# Learned estimates of DFT results for known or invented materials (not first-principles results)

ML-r2SCAN+rVV10 run on monoclinic ZnAs2(100)/tetragonal CaHI(001) interface (remark: this method failed a lab check) finished: ideal work of separation (W_sep) = 0.21 J/m²
ML-DFT-r2SCAN run on amorphous Fe60Co24B9Ta7 alloy (remark: a learned potential made the glass; the modulus is about 15% above a fully relaxed glass's) finished: Young's modulus E = 160 GPa